According to ML-r2SCAN meta-GGA, hafnium oxide with a crystalline IrWN2 overlayer (remark: a learned potential made the glass; this method failed a lab check) has an effective metal work function of 4.7 eV.
According to ML-PBEsol + SOC, PdGa3Sn (P2_1/m) has an electrical resistivity at 300 K of 25 μΩ cm.
At the ML-r2SCAN meta-GGA level, a (001)-oriented Ca2BiI2 surface (I4/mmm) shows a work function φ of 4.2 eV.
At the ML model of a learned potential level, non-crystalline Ge38Se50Te12 shows a specific mass of 4.5 g/cc.
At the ML-r2SCAN meta-GGA level, non-crystalline 31La2O3-24Al2O3-45ZrO2 (mol%) (remark: a learned potential made the glass) shows a zero-frequency dielectric constant of 20.
According to ML-DFT (PBEsol), Mn2Nb16AlZn2Si3 (P4/nmm) has an electrical resistivity at 300 K of 109 μΩ cm.
At the ML-r2SCAN meta-GGA level, Fe3PdB2 (P-1) shows an estimated band-gap energy of 0.0 eV.
At the ML-r2SCAN meta-GGA level, Y2Pd2In (P4/mbm) shows an electrical resistivity at 300 K of 35 μΩ cm.
According to ML-r2SCAN meta-GGA, MnNi2Rh5 (P-4m2) has a modulus of rigidity (G) of 113 GPa.
According to an ML model of the study of adsorption in HSE06 (starting from r2SCAN's structures), a (111)-oriented Ni2GaAl surface (P4/mmm) has an adsorption energy E_ads of OH calculated with the HSE06 hybrid functional of -0.5 eV.
According to an ML model of a dielectric-dependent hybrid + SOC, a Sr0.5Ca0.5SnO3/silver niobate heterostructure, coherently strained to (001)-oriented KNbO3 (remark: this method failed a lab check) has a CBO (AgNbO3 relative to Sr0.5Ca0.5SnO3) of -1.0 eV.
According to ML-r2SCAN+rVV10, nickel monoaluminide (110) (Pm-3m) grown on AlInAs2(100) (P-4m2) [zincblende (110)] (remark: this method failed a lab check) has a work of separation per unit area of 1.6 J/m².
At the ML-r2SCAN+rVV10 level, non-crystalline 47.5HfO2-42MgO-10.5Al2O3 (mol%) (remark: a learned potential made the glass) shows a modulus of elasticity in tension of 143 GPa.
According to ML-r2SCAN meta-GGA, MgTi2FeIr2Ga2 (P-4m2) has a plasma frequency of 2.3 eV.
At the ML-r2SCAN meta-GGA level, Ru2Al2Ge (I4/mmm) shows a plasma frequency of 4.0 eV.
At the ML-r2SCAN+U level, titanyl nitrate (Imm2) (remark: without LO-TO splitting) shows a maximum zone-center phonon frequency (no LO-TO splitting) of 1681 1/cm.